Approximate values: calculated results with some random noise added.

For the valence band offset E$_v$(GaAs$_{0.3125}$Sb$_{0.6875}$) − E$_v$(GaAs$_{0.625}$Sb$_{0.375}$) of the interface of GaSb$_{0.6875}$As$_{0.3125}$ with GaSb$_{0.375}$As$_{0.625}$ (substrate: InP(110)), approximate HSE06 with spin–orbit coupling yields 0.35 eV.
For the Be-on-Ga or Be-on-In substitutional defect at the interface of In$_{0.25}$Ga$_{0.75}$N on (0001) GaN (2.85×10¹⁴/cm²), approximate DFT-HSE06 gives the segregation energy E$_{seg}$ from the GaN interior as -0.3 eV.
The table lists the approximate DFT-HSE06 (-/+) defect level above the top of the valence band for interstitial Cu in α-quartz SiO2 (P3221) (remark: the host may rearrange around Cu_i(-1)) as 6.1 eV.
In the approximate DFT-r2SCAN description of Al$_{0.25}$Ga$_{0.75}$As on (001) GaAs with S substitution for As at the interface (0.78×10¹⁴/cm²), the segregation energy E$_{seg}$ from the GaAs interior is about -0.05 eV.
The approximate PBE0 value of the (2-/-) defect level above the top of the valence band for a defect pair of oxygen-site nitrogen and zinc-site sodium in wurtzite zinc oxide (#186) (remark: at or just beyond a band edge in HSE06) is 3.1 eV.
